# ML estimates for possibly hypothetical materials (not simulated directly)

## triclinic C24H26N4O14Ca in No. 2
ML-DFT-HSE06 results
estimated Eg: 3.4 eV

## tetragonal TiAu2CdN4 in No. 82
ML-DFT-HSE06 results
estimated Eg: 0.5 eV

## orthorhombic Sb2O3F4 in No. 63
ML-HSE06+D3 results
estimated Eg: 3.4 eV

## Ra8Al12PoO24S in P-43m
ML-DFT-HSE06 results
estimated Eg: 2.7 eV

## orthorhombic Sc2OSe2 in No. 71
ML-G0W0 with spin-orbit coupling results
estimated Eg: 2.1 eV

## tetragonal ordered NaIn0.5Al0.5S2 in No. 82
ML-DFT-HSE06 results
estimated Eg: 3.8 eV

## triclinic C10H13CuN3O6 in No. 2
ML-DFT-HSE06 results
estimated Eg: 3.9 eV

## monoclinic Ti3CrLi4S8 in No. 8
ML-G0W0 with spin-orbit coupling results
estimated Eg: 0.9 eV

## tetragonal ordered Ge0.5Si0.5Se2 in No. 111
ML-DFT-HSE06 results
estimated Eg: 1.1 eV

## orthorhombic GaRb4B3S4 in No. 29
ML-G0W0 with spin-orbit coupling results
estimated Eg: 4.1 eV

## triclinic C15Br11FZr2O3Se in No. 2
ML-DFT-HSE06 results
estimated Eg: 2.8 eV

## orthorhombic CdGdRbSe3 in No. 63
ML-DFT-HSE06 results
estimated Eg: 3.0 eV

## ZrNbN3 in R3c
ML-DFT-HSE06 results
estimated Eg: 2.6 eV

## B3CrH7 in Cmcm
ML-DFT-HSE06 results
estimated Eg: 2.2 eV

## orthorhombic Ti2La3O4N3 in No. 71
ML-DFT-HSE06 results
estimated Eg: 1.7 eV

## tetragonal Ga13Sb8P5 in No. 82
ML-GW (G0W0 from HSE06) results
estimated Eg: 1.4 eV